KAcTe2 (space group R-3m), calculated at 300 K by ML-r2SCAN+rVV10 -> isotopically pure lattice thermal conductivity 2.6 W/(m K)
Cd2AsCl2 (space group Cm), calculated at 300 K by ML-r2SCAN+rVV10 -> isotopically pure lattice thermal conductivity 0.9 W/(m K)